compound, space group, system, functional, remark, result
Zn3Hg3Bi2Se3S6, I-42d, T = 300 K, ML-r2SCAN+rVV10, -, lattice thermal conductivity without isotope scattering 0.58 W/(m K)
Al0.3125Ga0.6875As0.25Sb0.75/Al0.25In0.75P0.3125Sb0.6875 on InP(001), -, -, ML-HSE06 + SOC, this method failed a lab check, conduction-band edge of Al0.25In0.75P0.3125Sb0.6875 above that of Al0.3125Ga0.6875As0.25Sb0.75 -0.30 eV
Sm2ZrGeN2, P63/mmc, -, ML-r2SCAN, -, modulus of rigidity (G) 78 GPa
interface of InGaAs (87.5% In) with Al0.625Ga0.375As0.25Sb0.75 (substrate: GaSb(110)), -, -, ML-HSE06 + SOC, this method failed a lab check, conduction-band edge of Al0.625Ga0.375As0.25Sb0.75 above that of In0.875Ga0.125As 1.30 eV
Cu2FeS3, Cc, -, ML-r2SCAN+D4, -, modulus of rigidity (G) 23.5 GPa
"TaRu(101) grown on CdF2(111), fit 3", -, -, ML-r2SCAN+rVV10, this method failed a lab check, ideal work of separation (W_sep) 1.81 J/m^2
NiThN2, P4/mmm, -, ML-r2SCAN, -, ħω_p 3.27 eV
In6Sb2As3P(101), P1, from the bulk band edges, ML-r2SCAN+rVV10, -, ionisation energy 4.93 eV
CuAuB2S4, I-4, -, ML-r2SCAN, -, heat of formation -0.28 eV atom⁻¹
WNi3Pt4, I4/mmm, -, ML-r2SCAN, -, ħω_p 3.26 eV
Gd(SeO4)(OH), P21/c, -, ML-r2SCAN and HSE06, -, total (electronic + ionic) dielectric constant 9.2
GaAs0.6875Sb0.3125/Hg0.4375Mg0.5625S0.1875Se0.8125 on Zn0.625Cd0.375Se(001), -, -, ML-HSE06 + SOC, this method failed a lab check, conduction-band edge of Hg0.4375Mg0.5625S0.1875Se0.8125 above that of GaAs0.6875Sb0.3125 -0.39 eV
SnW3Se4S12, P-1, -, ML-r2SCAN, -, high-frequency dielectric constant 7.24
Cd2SbH, I-42d, -, ML-r2SCAN, -, compression modulus 43.1 GPa
LaScW4Au2N4, Amm2, "neutral N vacancy defect, nitrogen-rich environment", ML-LDA, -, formation enthalpy 2.88 eV
ZnBeSe2, Pm, T = 300 K, ML-r2SCAN+rVV10, -, lattice thermal conductivity without isotope scattering 19.7 W/(m K)
Sr(111)/Mo-ended Mo2B(001) (CuAl2 structure), -, -, ML-r2SCAN+rVV10, this method failed a lab check, separation work 2.05 J/m^2
"Cmce P(010) on I222 Ag2BaSnSe4(100), fit 2", -, -, ML-r2SCAN+rVV10, this method failed a lab check, ideal work of separation (W_sep) 0.24 J/m^2
Fe2AlVO6, P1, (011) surface, ML-RPBE, -, Ead of H using RPBE -0.34 eV
"amorphous AlSiON (40.6 at.% Al, 1.7 at.% Si, 44.4 at.% O and 13.3 at.% N)", -, -, ML-r2SCAN+rVV10, a learned potential made the glass, formation energy E_f -2.73 eV atom⁻¹
C14H9CuN6S(100), Ama2, from the bulk band edges, ML-HSE06, -, ionisation energy 4.83 eV
interface of InAsSb (12.5% Sb) with InGaSb (25% In) (substrate: GaSb(001)), -, -, ML-HSE06 + SOC, this method failed a lab check, valence-band edge of InAs0.875Sb0.125 above that of In0.25Ga0.75Sb -0.53 eV
amorphous tantalum zirconium oxide (Zr/(Ta+Zr) = 0.34), -, -, ML-r2SCAN+rVV10, a learned potential made the glass, mass density (ρ) 7.04 g cm⁻³
YB, Pm-3m, (211) surface, ML-r2SCAN, -, γ_surf 0.93 J/m^2